Pbcn rhodium(III) sulfide (100)/P4_2/mnm germanium dioxide (110) interface by ML-r2SCAN+rVV10 (remark: this method failed a lab check) => work of separation 0.77 J/m²
ordered BaSe0.5S0.5 (space group R-3m), substitutional N on the Se site by ML-r2SCAN+rVV10 with HSE06 band edges (remark: further charges may be stable) => transition level above valence band (0/-1) 1.89 eV
BiAl0.75Sc0.25O3–calcium hafnate heterointerface, strained to AgTaO3 (001) by an ML model of a dielectric-dependent hybrid+SOC (remark: this method failed a lab check) => hole barrier from the first layer into the second 1.02 eV
TaGaPbO5 (space group P3) by ML-r2SCAN => bulk modulus 80 GPa
Ba3SrGa3Ni2Ge4Pd (space group Pmm2) by ML-r2SCAN => predicted band gap 0.00 eV
PaPbLi2Br8 (space group P-1) by ML-r2SCAN+rVV10 => electron effective mass 15.6 electron masses
AlCsTe2(100) slab (space group C2/c), from the bulk band edges by ML-HSE06 => ionization energy 4.83 eV
Y2Al4Si3Te6 (space group I-42d), (102) surface, from the bulk band edges by ML-HSE06 => ionization energy 4.98 eV
FeTbN2 (space group I-42d) by ML-r2SCAN => bulk modulus 147 GPa
Sc9Al4Ga3Se24 (space group R32) by ML-DD-r2SCANH with spin-orbit coupling => predicted band gap 2.35 eV
InCu6Bi (space group P63/mmc) by ML-r2SCAN => plasma frequency 5.44 eV
P4_2/mnm germanium dioxide (100)/P6_3/mmc boron nitride (0001) interface by ML-r2SCAN+rVV10 with HSE06 band edges => valence offset (film less substrate) -2.76 eV
Y0.5Bi0.5ScO3–calcium stannate heterointerface, strained to PbSnO3 (001) by an ML model of a dielectric-dependent hybrid+SOC (remark: this method failed a lab check) => electron barrier from the first layer into the second -1.11 eV
Pd6FeTm(111) slab (space group Fm-3m) by ML-r2SCAN => surface energy 1.57 J/m²
amorphous Y81Si19 oxide by ML-HSE06 (remark: a learned potential made the glass) => predicted gap with tail states 5.14 eV
AlAs0.625Sb0.375–gallium antimonide heterointerface, strained to AlSb (001) by ML-HSE06+SOC (remark: this method failed a lab check) => electron barrier from the first layer into the second -0.03 eV
VZrSbO6 (space group P42nm) by ML-r2SCAN+U (remark: without LO-TO splitting) => highest zone-center phonon 776 cm⁻¹
tetragonal Al2S3, substitutional F on the S site by ML-r2SCAN with HSE06 band edges (remark: further charges may be stable) => transition level above valence band (+1/0) 2.53 eV
a-Zr0.6La0.4S1.8 in contact with gallium nitride by ML-r2SCAN with hybrid band edges (remark: a learned potential made the glass; this method failed a lab check) => electron barrier 0.81 eV
cubic YKRb2F6, at 300 K by ML-r2SCAN => isotopically pure lattice thermal conductivity 0.79 W/(m K)
Rb3Mg4Ga4NOF24 (space group Cm), F migration by the interstitial mechanism, charge: -1, path: the easiest by ML-HSE06 on a learned potential's paths => migration barrier 0.49 eV
NdMgTeH2Se (space group I-4m2) by ML-r2SCAN+rVV10 => shear modulus 24.9 GPa
In0.8125Al0.1875As–Zn0.25Mg0.75Se0.75Te0.25 heterointerface, strained to Hg0.6875Zn0.3125Se (001) by ML-HSE06+SOC (remark: this method failed a lab check) => electron barrier from the first layer into the second 0.91 eV
Sn2Zr (space group Fddd) by ML-r2SCAN => plasma frequency 4.81 eV
SrCuAl3 (space group I4mm) by ML-r2SCAN => phonon-limited resistivity at 300 K 10.5 μΩ cm
Ru5Nb9O30 (space group C2) by ML-r2SCANh => electronic permittivity 7.98
amorphous C60Ba9N23H8 (density 3.173 g/cm³) by ML-r2SCAN+rVV10 (remark: a learned potential made the glass) => formation energy 0.06 eV/atom
LaCsGeS4 (space group P2_1/m), Ge hopping between interstitial positions, ion charge: 1, path: the easiest by ML-r2SCAN+rVV10 on a learned potential's paths => migration barrier 0.63 eV
VCu2NdS4 (space group Ama2), vacancy on the S sublattice, in the growth that favours it most by ML-r2SCAN with HSE06 band edges (remark: further charges may be stable) => formation energy with Fermi level in mid gap 2.21 eV
amorphous Hf0.47Al0.4Si0.13O1.096N0.47 by ML-r2SCAN+rVV10 (remark: a learned potential made the glass) => formation energy -2.80 eV/atom
Au4Ge3P5(10-2) slab (space group P1) by ML-r2SCAN => work function 5.02 eV
(Si5H9N4)(SiH3O3S)·H2O (space group P-1) by ML-r2SCAN+rVV10 => bulk modulus 15.2 GPa